Estimates, from a fitted model

For each compound: ML-estimated Debye temperature Θ_D [kelvin]; ML-estimated mean atomic volume [Å³]; ML-estimated compression modulus [gigapascals]; ML-estimated point of fusion [K]
La3(B3Fe4)2 | 426, 13.0, 140, 1681
YIr0.2Co1.8 | 307, 15.8, 130, 1564
SrBe$_{2}$Si$_{2}$ | 522, 16.9, 74, 1577
BaYP | 224, 32, 39, 1775
Sm$_{0.99}$Ho$_{0.01}$Mg$_{2}$Cu$_{9}$ | 308, 14.6, 100, 1187
Dy$_{2}$Ir$_{2}$S$_{7}$ | 299, 18.5, 110, 1744
NiMo$_{3}$ | 425, 14.4, 270, 2003
Zr$_{4}$Pd$_{7}$P$_{6}$ | 314, 15.4, 160, 1651
Pt$_{3}$Mg$_{4}$Te$_{2}$ | 224, 21, 90, 1467
NbFeAs | 415, 14.3, 190, 1837
Cr$_{2}$NC | 763, 8.5, 290, 2007
Fe$_{2.64}$Sn$_{0.02}$Ge$_{0.98}$Te$_{2}$ | 219, 19.0, 44, 1114
Bi0.75Se0.25IO | 145, 25, 35, 840
Na$_{2}$Sn$_{2}$O$_{3}$ | 277, 17.7, 30, 999
TeSn$_{4}$Ir$_{2}$ | 245, 22, 120, 1443
Fd-3m Mn$_{6}$W$_{6}$Al | 373, 13.6, 240, 1930
MnRuGe | 372, 14.0, 140, 1494
La$_{6}$Pd$_{6}$N$_{17}$ | 370, 13.5, 140, 1478
Ce$_{11}$In$_{9}$Fe$_{4}$ | 192, 26, 60, 1240
DyTa2Mo | 218, 19.9, 130, 1996
I4/mmm EuCu$_{2}$P$_{2}$ | 294, 16.8, 80, 1452
ErTlPd$_{4}$ | 224, 17.3, 140, 1547
P6$_{3}$/mmc Ba$_{0.17}$Sr$_{0.83}$Pb$_{3}$ | 132, 31, 36, 963
As$_{2}$Cr$_{2}$Se | 300, 17.1, 78, 1336